Estimates, from a fitted model

Columns: ML-estimated compression modulus [GPa]; ML-estimated formation enthalpy per atom [eV/atom]
Zn6CrSi3Sn3N13: 170 -0.57
Sr4Au7: 61 -0.67
Pr1 Rb3 Sb2 (P-3m1): 17 -0.74
As4 Sn3: 48 -0.10
Bi12 K2 Se3: 31 -0.28
La0.98Fe0.6Mn0.4O3: 140 -2.90
boron monoselenide (BSe) (R-3m): 42 -0.39
LaZn7O12: 140 -1.62
O6 Pb1 Ta2 (R3m): 150 -2.70
Hf1 Nd2 S1 Te4: 57 -1.56
N3 V2: 220 -0.81
Te0.9S0.1: 20 -0.01
In1 N1 Zr2 (P6_3/mmc): 160 -1.20
Cu1 Pb2 S3 (Pnma): 39 -0.41
La0.9Ca0.1MnO3: 140 -2.96
HgSe0.1S0.9: 53 -0.25
Ag2 Lu5 O16 V3: 120 -2.92
Ni1 Sn4 Tb1: 77 -0.48
Mg1.6Zn0.4GeO4: 130 -2.55
B6 Rb1: 130 -0.13
Ti2.7Hf0.3GeC2 (P6_3/mmc): 180 -0.91
Ru1 Sn3: 100 -0.18
Si7Ni: 110 -0.08
Sn7Se25: 27 -0.28